Output of a DFT surrogate for materials that may not exist (not calculations):

ML-r2SCAN run on Sr6Cd2Ga12AgIr9 in No. 65 finished: lowest plasmon frequency = 13.0 eV
ML-r2SCAN run on ordered Ge0.5Sn0.5Ga in No. 63 finished: lowest plasmon frequency = 14.3 eV
ML-r2SCAN run on Sr4Cu3Au in Pmm2 finished: lowest plasmon frequency = 6.6 eV
ML-r2SCAN run on Mg2Zr2CuAgAu2 in P-4m2 finished: lowest plasmon frequency = 12.6 eV
ML-r2SCAN run on Sr2YAs7Pt12 in No. 99 finished: lowest plasmon frequency = 15.3 eV
ML-r2SCAN run on In2GeNi in No. 123 finished: lowest plasmon frequency = 13.4 eV
ML-r2SCAN run on Zr5ScRu4 in P4/mmm finished: lowest plasmon frequency = 12.2 eV
ML-r2SCAN run on Mn4Be3NiTe3Se9 in Cm finished: lowest plasmon frequency = 19.3 eV
ML-r2SCAN run on Ni6RuTe2 in P-62m finished: lowest plasmon frequency = 18.1 eV
ML-r2SCAN run on aluminum ruthenium arsenide (AlRuAs) in No. 189 finished: lowest plasmon frequency = 21.3 eV
ML-r2SCAN run on Y4Al4CuSiPb2 in P-4m2 finished: lowest plasmon frequency = 13.9 eV
ML-r2SCAN run on Fe4CoPd2Pt4Rh3 in No. 12 finished: lowest plasmon frequency = 19.2 eV